Machine-learning estimates for known or invented materials.

At the ML-DD-RSH-CAM level, N incorporated on the Te sublattice in orthorhombic AuLaBaTeS2 (space group Cmcm) (remark: further charges may be stable) shows an acceptor ionization energy (-1/0) of 0.27 eV.

According to ML-r2SCAN meta-GGA, tetragonal Pt16Al55Ti4Zr3 (space group P4/mmm) has an estimated E_gap of 0.00 eV.

At the ML-r2SCAN meta-GGA level, Mg8AlNi3C4 (space group P4mm) shows a formation energy of -0.02 eV/atom.

At the ML-r2SCAN meta-GGA level, orthorhombic Ni5Fe2InTiEu (space group Immm) shows a bulk modulus B_0 of 131 GPa.

According to ML-HSE06 hybrid DFT, tetragonal AcSi2 (space group P42/mmc) has an estimated E_gap of 0.00 eV.

According to ML-r2SCAN meta-GGA, amorphous As46Sr37Sc17 oxide (remark: a learned potential made the glass) has an estimated band gap including tail states of 3.74 eV.

At the ML-r2SCAN meta-GGA level, YMg2Ni9 (space group R-3m) (remark: without LO-TO splitting) shows a highest optical phonon frequency at Γ of 335 1/cm.

At the ML-HSE06 with spin–orbit coupling level, the Ga0.5625In0.4375Sb/Ga0.375Al0.625Sb heterojunction, coherently strained to (001)-oriented GaSb (remark: this method failed a lab check) shows a conduction-band offset (second layer minus the first layer) of 0.56 eV.